Output of a DFT surrogate for possibly hypothetical materials (not calculations)

When a-Si–La–Al–O (27.3 at.% Si, 4.1 at.% La, 3.1 at.% Al and 65.5 at.% O) is calculated with ML-DFT (r2SCAN) (remark: a learned potential made the glass), the ΔE_form is -3.03 eV per atom. We ran ML-HSE06 + spin-orbit coupling on a GaP0.5625As0.4375/Ga0.75In0.25P heterostructure, strained to AlP0.875Sb0.125 (110) (remark: this method failed a lab check) and found that its valence band offset (first layer relative to the second layer) is 0.22 eV. We ran ML-HSE06 + spin-orbit coupling on a Sn0.0625Ge0.9375/Ge0.8125Si0.1875 heterostructure, strained to Si0.25Ge0.75 (001) (remark: this method failed a lab check) and found that its valence band offset (first layer relative to the second layer) is 0.34 eV. We ran ML-r2SCAN+rVV10 on Ca4In2Te2Rh (space group P-62m) and found that its ωp is 2.77 eV.